Here we consider Mn1.071Zn0.009Cu0.004Ag0.016Te, which has an ML-estimated Poisson's ratio ν of 0.32.